Properties predicted by machine learning:

According to ML-HSE06 + spin-orbit coupling, GaSb<sub>0.5</sub>As<sub>0.5</sub>/In<sub>0.5</sub>Ga<sub>0.5</sub>As<sub>0.875</sub>P<sub>0.125</sub>, coherently strained to (001)-oriented In<sub>0.125</sub>Al<sub>0.875</sub>As (remark: this method failed a lab check) has a conduction band discontinuity ΔE<sub>c</sub> (positive if higher in In<sub>0.5</sub>Ga<sub>0.5</sub>As<sub>0.875</sub>P<sub>0.125</sub>) of -0.47 eV.

According to ML-HSE06 + spin-orbit coupling, GaAs/Al<sub>0.875</sub>Ga<sub>0.125</sub>P<sub>0.0625</sub>Sb<sub>0.9375</sub>, coherently strained to (001)-oriented In<sub>0.49</sub>Ga<sub>0.51</sub>As (remark: this method failed a lab check) has a conduction band discontinuity ΔE<sub>c</sub> (positive if higher in Al<sub>0.875</sub>Ga<sub>0.125</sub>P<sub>0.0625</sub>Sb<sub>0.9375</sub>) of 0.57 eV.

At the ML-HSE06 + spin-orbit coupling level, Ga<sub>0.5625</sub>Al<sub>0.4375</sub>N/In<sub>0.25</sub>Al<sub>0.125</sub>Ga<sub>0.625</sub>N, coherently strained to (10−10)-oriented GaN (remark: this method failed a lab check) shows a conduction band discontinuity ΔE<sub>c</sub> (positive if higher in In<sub>0.25</sub>Al<sub>0.125</sub>Ga<sub>0.625</sub>N) of -0.90 eV.

At the ML-HSE06 + spin-orbit coupling level, Al<sub>0.875</sub>In<sub>0.125</sub>As/Cd<sub>0.125</sub>Zn<sub>0.875</sub>Se, coherently strained to (110)-oriented Ge (remark: this method failed a lab check) shows a conduction band discontinuity ΔE<sub>c</sub> (positive if higher in Zn<sub>0.875</sub>Cd<sub>0.125</sub>Se) of -0.25 eV.

According to ML-HSE06 + spin-orbit coupling, Al<sub>0.4375</sub>In<sub>0.5625</sub>P/ZnTe<sub>0.125</sub>S<sub>0.875</sub>, coherently strained to (110)-oriented In<sub>0.482</sub>Al<sub>0.518</sub>As (remark: this method failed a lab check) has a conduction band discontinuity ΔE<sub>c</sub> (positive if higher in ZnS<sub>0.875</sub>Te<sub>0.125</sub>) of -0.38 eV.

According to ML-HSE06 + spin-orbit coupling, InP<sub>0.375</sub>As<sub>0.625</sub>/InP, coherently strained to (001)-oriented InAs<sub>0.8125</sub>P<sub>0.1875</sub> (remark: this method failed a lab check) has a conduction band discontinuity ΔE<sub>c</sub> (positive if higher in InP) of 0.29 eV.

At the ML-HSE06 + spin-orbit coupling level, In<sub>0.75</sub>Ga<sub>0.25</sub>As<sub>0.1875</sub>P<sub>0.8125</sub>/In<sub>0.75</sub>Al<sub>0.25</sub>As<sub>0.875</sub>Sb<sub>0.125</sub>, coherently strained to (001)-oriented InP (remark: this method failed a lab check) shows a conduction band discontinuity ΔE<sub>c</sub> (positive if higher in In<sub>0.75</sub>Al<sub>0.25</sub>As<sub>0.875</sub>Sb<sub>0.125</sub>) of -0.09 eV.

At the ML-HSE06 + spin-orbit coupling level, GaSb<sub>0.6875</sub>As<sub>0.3125</sub>/Al<sub>0.25</sub>Ga<sub>0.75</sub>As<sub>0.8125</sub>Sb<sub>0.1875</sub>, coherently strained to (001)-oriented InP (remark: this method failed a lab check) shows a conduction band discontinuity ΔE<sub>c</sub> (positive if higher in Al<sub>0.25</sub>Ga<sub>0.75</sub>As<sub>0.8125</sub>Sb<sub>0.1875</sub>) of -0.11 eV.

According to ML-HSE06 + spin-orbit coupling, Ga<sub>0.5</sub>In<sub>0.5</sub>As/MgSe, coherently strained to (001)-oriented InP (remark: this method failed a lab check) has a conduction band discontinuity ΔE<sub>c</sub> (positive if higher in MgSe) of 1.02 eV.

At the ML-HSE06 + spin-orbit coupling level, Si0.09375Ge0.90625/In0.3125Al0.0625Ga0.625P on Ge(001) (remark: this method failed a lab check) shows a conduction band discontinuity ΔE<sub>c</sub> (positive if higher in In<sub>0.3125</sub>Al<sub>0.0625</sub>Ga<sub>0.625</sub>P) of 0.21 eV.

At the ML-HSE06 + spin-orbit coupling level, In<sub>0.6875</sub>Ga<sub>0.3125</sub>As<sub>0.125</sub>P<sub>0.875</sub>/In<sub>0.6875</sub>Al<sub>0.1875</sub>Ga<sub>0.125</sub>P, coherently strained to (110)-oriented GaAs (remark: this method failed a lab check) shows a conduction band discontinuity ΔE<sub>c</sub> (positive if higher in In<sub>0.6875</sub>Al<sub>0.1875</sub>Ga<sub>0.125</sub>P) of 0.21 eV.

At the ML-HSE06 + spin-orbit coupling level, AlP/Ge0.90625Sn0.09375 on AlP(110) (remark: this method failed a lab check) shows a conduction band discontinuity ΔE<sub>c</sub> (positive if higher in Ge<sub>0.90625</sub>Sn<sub>0.09375</sub>) of -0.05 eV.

According to ML-HSE06 + spin-orbit coupling, In0.3125Ga0.6875P/Ge on GaAs(001) (remark: this method failed a lab check) has a conduction band discontinuity ΔE<sub>c</sub> (positive if higher in Ge) of -0.26 eV.

At the ML-HSE06 + spin-orbit coupling level, In<sub>0.75</sub>Al<sub>0.0625</sub>Ga<sub>0.1875</sub>P/In<sub>0.5625</sub>Al<sub>0.4375</sub>As<sub>0.5625</sub>P<sub>0.4375</sub>, coherently strained to (001)-oriented In<sub>0.5625</sub>Ga<sub>0.4375</sub>As (remark: this method failed a lab check) shows a conduction band discontinuity ΔE<sub>c</sub> (positive if higher in In<sub>0.5625</sub>Al<sub>0.4375</sub>As<sub>0.5625</sub>P<sub>0.4375</sub>) of 0.20 eV.

According to ML-HSE06 + spin-orbit coupling, Al<sub>0.875</sub>Ga<sub>0.125</sub>As<sub>0.3125</sub>Sb<sub>0.6875</sub>/Al<sub>0.4375</sub>Ga<sub>0.5625</sub>As<sub>0.75</sub>Sb<sub>0.25</sub>, coherently strained to (110)-oriented InP (remark: this method failed a lab check) has a conduction band discontinuity ΔE<sub>c</sub> (positive if higher in Al<sub>0.4375</sub>Ga<sub>0.5625</sub>As<sub>0.75</sub>Sb<sub>0.25</sub>) of -0.18 eV.

According to ML-HSE06 + spin-orbit coupling, Al0.9375Ga0.0625As/AlAs0.3125P0.6875 on GaSb(110) (remark: this method failed a lab check) has a conduction band discontinuity ΔE<sub>c</sub> (positive if higher in AlAs<sub>0.3125</sub>P<sub>0.6875</sub>) of -0.25 eV.